Estimates for ideal, clean interfaces

## Pnma TiB(101)/Fm-3m Cs<sub>2</sub>PbCl<sub>6</sub>(100)
ML-estimated r2SCAN+rVV10 results
remark: this method failed a lab check: work of separation
ideal work of separation (W<sub>sep</sub>): 1.3 J/m²

## I4/m Nb<sub>5</sub>Se<sub>4</sub>(110)/I4/mmm SrGa<sub>4</sub>(103)
ML-estimated r2SCAN+rVV10 results
ideal work of separation (W<sub>sep</sub>): 1 J/m²

## C2/m Pt3Si(10-1) on Cmcm Hf3AlN(010)
ML-estimated r2SCAN+rVV10 results
ideal work of separation (W<sub>sep</sub>): 5.6 J/m²

## I4/mmm BaO2(001) on Cmcm NaAlF4(010)
ML-estimated r2SCAN+rVV10 results
ideal work of separation (W<sub>sep</sub>): 0.4 J/m²

## P6<sub>3</sub>/mmc Mg(10-11)/P6<sub>3</sub>cm YInO<sub>3</sub>(10-10)
ML-estimated r2SCAN+rVV10 results
remark: this method failed a lab check: work of separation
ideal work of separation (W<sub>sep</sub>): 1.9 J/m²

## R3m GeTe(11-20)/Fm-3m KI(100)
ML-estimated r2SCAN+rVV10 results
ideal work of separation (W<sub>sep</sub>): 0.2 J/m²

## F-43m ZnTe(110) on Pnma GdGaO3(001)
ML-estimated r2SCAN+rVV10 results
ideal work of separation (W<sub>sep</sub>): 0.6 J/m²

## Pnma Sb<sub>2</sub>S<sub>3</sub>(100)/Fm-3m Mg<sub>2</sub>Si(111)
ML-estimated r2SCAN+rVV10 results
ideal work of separation (W<sub>sep</sub>): 0.5 J/m²

## P6<sub>3</sub>/mmc NbSe<sub>2</sub>(0001)/C2/m TaSb<sub>2</sub>(001)
ML-estimated r2SCAN+rVV10 results
ideal work of separation (W<sub>sep</sub>): 1.7 J/m²

## Fm-3m Au(100)/I-4 Ni<sub>3</sub>P(100)
ML-estimated r2SCAN+rVV10 results
ideal work of separation (W<sub>sep</sub>): 2.6 J/m²

## P-3m1 MgAl<sub>2</sub>C<sub>2</sub>(0001)/P6<sub>3</sub>/mmc InGaO<sub>3</sub>(10-10)
ML-estimated r2SCAN+rVV10 results
ideal work of separation (W<sub>sep</sub>): 2.1 J/m²

## Pm-3m VTc(110) on P3121 BaZnO2(01-12)
ML-estimated r2SCAN+rVV10 results
remark: this method failed a lab check: work of separation
ideal work of separation (W<sub>sep</sub>): 2.1 J/m²